formula; space group; case; functional; remark; result
Sc4AsSe3; Aea2; -; ML-DFT (PBEsol); -; density 5.12 g/cm³
LaMo(BO3)2; R-3; -; ML-HSE06 hybrid DFT; -; density 4.87 g/cm³
Ca2MoO4(SeO3); P21; -; ML-r2SCAN meta-GGA; -; reflectance below the gap 0.079
Y2Th3Cu7Ag; I-4m2; -; ML-r2SCAN meta-GGA; -; states at Fermi level 0.68 per eV per atom
Ag2PbThSe4; P2/m; -; ML-r2SCAN+rVV10; -; estimated least direct gap with spin-orbit coupling 1.26 eV
BeZnRh4O8; P1; -; ML-r2SCAN meta-GGA; -; distance to the next conduction band 0.39 eV
YCo15Sn4; P4/mmm; -; ML-r2SCAN meta-GGA; -; interband ε2 (1.25 eV) 34.4
LiMg3In7Te3S20; Cm; -; ML-r2SCAN meta-GGA; -; universal anisotropy index 0.62
La6FeP2Se3; C2/m; -; ML-r2SCAN+rVV10; -; interband ε2 (2 eV) 4.81
K3Ag3As2; R-3m; Dy-on-Ag substitution; ML-DD-RSH-CAM; "further charges may be stable; 4f levels left out"; transition level below conduction band (0/-1) 0.04 eV
Mg4NSe; P2/m; -; ML-r2SCAN+rVV10; -; resistivity times mean free path along best axis 18.8 ×10⁻¹⁶ Ω m²
CaAgGe; P213; -; ML-r2SCAN meta-GGA; -; universal anisotropy index 0.48
Cs2NaTaTe4; P-3; -; ML-r2SCAN+rVV10; -; hole mass (in the ab plane) 1.34 m_e
Ag2MnZr2S6; C2/m; -; ML-r2SCAN shifted to the HSE06 gap; -; refractive index at long wavelengths 2.83
Cs2Al2O(AsO4)2; P-1; -; ML-r2SCAN meta-GGA; -; mean longitudinal polar phonon 34.2 meV
CuPd5Au6; Cmmm; -; ML-r2SCAN meta-GGA; -; highest plasma frequency 6.15 eV